Q: What does ML-r²SCAN+rVV10 give for ScB3S6 (space group P-6)?
A: The CBM effective mass is 1.2 mₑ.

Task: estimate the ML-r²SCAN+rVV10 result for Cs3RbPo2 (space group P-4m2).
Answer: ΔHf -1.1 eV/atom

Task: estimate the ML-r²SCAN+rVV10 result for MoSiSe (space group P21/c).
Answer: incompressibility 103 GPa

Q: What does ML-r²SCAN+U+rVV10 give for the (001) surface of MgV2Fe2O8 (space group C2)?
A: The surface energy σ is 0.9 J/m2.

Task: estimate the ML model of a dielectric-dependent hybrid + spin-orbit coupling result for LaGa0.75Sc0.25O3/NaNbO3, pseudomorphic on K0.5Ag0.5TaO3(001) (remark: this method failed a lab check).
Answer: CBO (NaNbO3 relative to LaGa0.75Sc0.25O3) -3.1 eV

Task: estimate the ML-r²SCAN+rVV10 with HSE06 band edges result for the orthorhombic TiB (001)/orthorhombic Ag2BaSnS4 (001) contact (remark: this method failed a lab check).
Answer: electron Schottky barrier 0.7 eV

Q: What does ML-r²SCAN give for the NbAu2/AlAs (001) contact?
A: The interfacial energy is 1.1 J/m2.

Q: What does ML-HSE give for the Cl self-interstitial in Sr3Sc2O5Cl2 (space group I4/mmm) (remark: further charges may be stable)?
A: The E(1+/0) - E_VBM is 1.2 eV.

Q: What does ML-r²SCAN+U give for Co3O2F4 (space group P-1)?
A: The ΔHf is -1.8 eV/atom.

Task: estimate the ML-DD-RSH-CAM result for F vacancy in Ra2RuF8 (space group C2/m) (remark: further charges may be stable).
Answer: E(0/1-) - E_VBM 5.6 eV

Task: estimate the ML-r²SCAN result for Cd3CuP5PtW5 (space group R3m).
Answer: mh* 0.8 mₑ

Task: estimate the ML-r²SCAN result for amorphous gallium magnesium aluminum scandium oxide (Mg/(Ga+Mg+Al+Sc) = 0.32, Al/(Ga+Mg+Al+Sc) = 0.08, Sc/(Ga+Mg+Al+Sc) = 0.03) (remark: a learned potential made the glass).
Answer: energy of formation per atom -2.5 eV/atom

Task: estimate the ML-r²SCAN result for a (10-17)-oriented surface of Hf (hafnium) (space group R-3m).
Answer: r2SCAN-calculated adsorption energy E_ads for NH3 -1.3 eV

Task: estimate the ML-r²SCAN with HSE06 band edges result for the ZrIr3/ZnSe (110) contact (remark: this method failed a lab check).
Answer: electron Schottky barrier 0.8 eV

Task: estimate the ML-r²SCAN+rVV10 result for BaCdP4O12 (space group Cm).
Answer: shear modulus μ 27 GPa

Q: What does ML-r²SCAN give for Ta and O on each other's sites in In2TaO5 (space group P-1) (charge: 0)?
A: The formation energy of a pair of neighbouring anti-site defects is 9.6 eV.

Task: estimate the ML-r²SCAN with HSE06 band edges result for the PdH/ZnO (0001) contact (remark: this method failed a lab check).
Answer: electron Schottky barrier 0.6 eV

Task: estimate the ML-r²SCAN+rVV10 with HSE06 band edges result for the cubic TiN (100)/cubic MgRh2O4 (100) contact (remark: this method failed a lab check).
Answer: electron Schottky barrier 1.7 eV

Q: What does ML-HSE06+D3 give for C8H7BF3K (space group Pca21)?
A: The predicted VBM–CBM gap is 4.6 eV.

Task: estimate the ML-r²SCAN result for amorphous HfZrON (34.8 at.% Hf, 3.4 at.% Zr, 32.1 at.% O and 29.6 at.% N) (remark: a learned potential made the glass).
Answer: zero-frequency dielectric constant 25

Task: estimate the ML-r²SCAN+rVV10 result for CaYB3C7 (space group C2/m).
Answer: ΔHf -0.3 eV/atom

Q: What does ML-r²SCAN with HSE06 band edges give for the Sc/AlN (000-1) contact (remark: this method failed a lab check)?
A: The electron Schottky barrier is 0.8 eV.

Q: What does ML-r²SCAN+rVV10 give for C2H2KN9 (space group P21/c)?
A: The incompressibility is 20 GPa.

Q: What does ML-r²SCAN with HSE06 band edges give for NiP3 on GaN(000-1) (remark: this method failed a lab check)?
A: The electron Schottky barrier is 0.5 eV.

Task: estimate the ML-r²SCAN+rVV10 with HSE06 band edges result for RuAl(110) on Al2SiO5(101) (andalusite structure).
Answer: electron Schottky barrier 2.9 eV

Task: estimate the ML-r²SCAN result for the neutral Fe vacancy in YCr4Fe8 (space group I4/mmm) (iron-rich environment).
Answer: energy of formation 1.7 eV

Task: estimate the ML-r²SCAN result for the Ni5Ga3/AlN (10-10) contact.
Answer: interfacial energy 2.1 J/m2

Q: What does ML-r²SCAN give for amorphous Se-Sb-As (34 at.% Sb and 6 at.% As, balance Se) (remark: a learned potential made the glass)?
A: The zero-frequency dielectric constant is 26.

Q: What does ML-r²SCAN give for YMg3AsP2 (space group C2/m)?
A: The CBM effective mass is 0.5 mₑ.

Task: estimate the ML-r²SCAN+rVV10 result for Cu2F2O5 (space group P1).
Answer: ΔHf -0.6 eV/atom

Q: What does ML-r²SCAN give for the Y2Au/Ge (111) contact?
A: The interfacial energy is -1.0 J/m2.

Task: estimate the ML-r²SCAN+rVV10 with HSE06 band edges result for monolayer BiOBr supported on CuZn (110) (remark: this method failed a lab check).
Answer: electron Schottky barrier -0.2 eV